## Zn4HfS6 (P2/m)
ML-r2SCAN shifted to the HSE06 gap results
optical birefringence (λ → ∞): 0.12

## hexagonal Ni3N(0001)/hexagonal Si3N4(10-10) interface
ML-r2SCAN+rVV10 results
d_min (film–substrate): 1.9 angstrom